Estimated by a model fitted to DFT

{"formula": "P63/mmc Ti3Al(0001) on R-3 ZnTiO3(0001)", "xc": "ML-r2SCAN+rVV10", "remark": "this method failed a lab check: work of separation", "work of separation [J/m²]": 2.34}
{"formula": "cubic BAs(111)A/trigonal MgAl2C2(0001) interface", "xc": "ML-r2SCAN+rVV10", "work of separation [J/m²]": 2.1}
{"formula": "P6/mmm NbB2(10-11) on Pnma Sr2Ge(010)", "xc": "ML-r2SCAN+rVV10", "remark": "this method failed a lab check: work of separation", "work of separation [J/m²]": 1.88}
{"formula": "Pm-3m HfRu(110) on I-42m V3S(110)", "xc": "ML-r2SCAN+rVV10", "work of separation [J/m²]": 3.51}
{"formula": "P-3m1 Ag2F(01-11) on P63/mmc GaSe(0001)", "xc": "ML-r2SCAN+rVV10", "remark": "this method failed a lab check: work of separation", "work of separation [J/m²]": 0.58}
{"formula": "tetragonal Hf5Te4(100)/L12 VIr3(110) interface", "xc": "ML-r2SCAN+rVV10", "work of separation [J/m²]": 3.37}
{"formula": "cubic FeCo(110)/trigonal ThCu2P2(10-11) interface", "xc": "ML-r2SCAN+rVV10", "remark": "this method failed a lab check: work of separation", "work of separation [J/m²]": 2.85}
{"formula": "cubic TiPtGe(110)/cubic TiCoSb(110) interface", "xc": "ML-r2SCAN+rVV10", "work of separation [J/m²]": 4.51}
{"formula": "orthorhombic Ru4Si3(001)/trigonal Rb2PtC2(10-10) interface", "xc": "ML-r2SCAN+rVV10", "remark": "this method failed a lab check: work of separation", "work of separation [J/m²]": 0.57}
{"formula": "P4/mmm CoPt(001) on I-43m Ca4Al6O13(100)", "xc": "ML-r2SCAN+rVV10", "remark": "this method failed a lab check: work of separation", "work of separation [J/m²]": 0.7}
{"formula": "cubic TiIr3(111)/cubic SrPd2(111) interface", "xc": "ML-r2SCAN+rVV10", "work of separation [J/m²]": 3}
{"formula": "I4/mmm Ba2SnO4(001) on Fm-3m CaF2(110)", "xc": "ML-r2SCAN+rVV10", "work of separation [J/m²]": 0.58}
{"formula": "Im-3m Fe(100) on Pmc21 InGaN2(100) [wurtzite (11-20)]", "xc": "ML-r2SCAN+rVV10", "remark": "this method failed a lab check: work of separation", "work of separation [J/m²]": 2.62}
{"formula": "hexagonal NbN(10-10)/tetragonal SrGa4(101) interface", "xc": "ML-r2SCAN+rVV10", "work of separation [J/m²]": 1.32}
{"formula": "I4/mmm In(101) on P6/mmm LaZn5(10-10)", "xc": "ML-r2SCAN+rVV10", "work of separation [J/m²]": 1.81}
{"formula": "TaN-terminated ε-TaN-structured TaN(0001) covered by Pd(001)", "xc": "ML-r2SCAN+rVV10", "remark": "this method has passed no lab check, and failed one on pairs that react", "work of separation [J/m²]": 2.65}
{"formula": "Fd-3m MgRh2O4(100) on Pnma SrZrO3(010)", "xc": "ML-r2SCAN+rVV10", "work of separation [J/m²]": 2.36}
{"formula": "Cu(111) on NaCl(001) (rock salt structure)", "xc": "ML-r2SCAN+rVV10", "remark": "this method failed a lab check: a work of adhesion's change between two substrates", "work of separation [J/m²]": 0.43}
{"formula": "hexagonal WN(10-12)/cubic ZrIr3(100) interface", "xc": "ML-r2SCAN+rVV10", "work of separation [J/m²]": 6.26}
{"formula": "hexagonal WS2(0001)/α-SrTa2O6(100) interface", "xc": "ML-r2SCAN+rVV10", "work of separation [J/m²]": 0.34}
{"formula": "tetragonal MnPd(001)/L12 VRh3(110) interface", "xc": "ML-r2SCAN+rVV10", "work of separation [J/m²]": 4.28}
{"formula": "cubic NaF(100)/chalcopyrite AgInTe2(110) interface", "xc": "ML-r2SCAN+rVV10", "work of separation [J/m²]": 0.23}
{"formula": "Im-3m Mo(110) on P42/mnm CoGa3(100)", "xc": "ML-r2SCAN+rVV10", "work of separation [J/m²]": 3.68}
{"formula": "tetragonal YSi2(103)/hexagonal BaAgP(0001) interface", "xc": "ML-r2SCAN+rVV10", "remark": "this method failed a lab check: work of separation", "work of separation [J/m²]": 0.63}